Approximate values from a learned model for possibly hypothetical materials (not calculations)

Calculations on MnAuSe₄ in No. 14 with ML-r2SCAN meta-GGA yield a shear modulus of 24.0 GPa.
With ML-r2SCAN meta-GGA, we obtain for ScNiGa₂ in No. 63 a shear modulus of 69 GPa.
With ML-r2SCAN meta-GGA, we obtain for Sc₈C₄O in No. 166 a shear modulus of 75 GPa.
With ML-r2SCAN meta-GGA, we obtain for La3Fe19SiAs12 in Amm2 a shear modulus of 46.9 GPa.
With ML-r2SCAN meta-GGA, we obtain for CrFe7Pt2O10 in I4/mmm a shear modulus of 58 GPa.
Calculations on PtZn₇Ge₈As₁₂P₄ in No. 1 with ML-r2SCAN meta-GGA yield a shear modulus of 38.6 GPa.
Calculations on Nd2PdTe in Cmcm with ML-r2SCAN meta-GGA yield a shear modulus of 25.3 GPa.
With ML-r2SCAN meta-GGA, we obtain for HfTi₂Tl₂TeO₁₂ in No. 150 a shear modulus of 56 GPa.
Calculations on Bi₄Sn₃S in No. 65 with ML-r²SCAN+rVV10 yield a shear modulus of 20.3 GPa.
Calculations on TlSn2Br5 in I4/mcm with ML-r²SCAN+rVV10 yield a shear modulus of 11.0 GPa.
With ML-r²SCAN+U, we obtain for GdTiSiO₅ in No. 2 a shear modulus of 67 GPa.
Calculations on Y₂PtSi₃ in No. 194 with ML-r2SCAN meta-GGA yield a shear modulus of 74 GPa.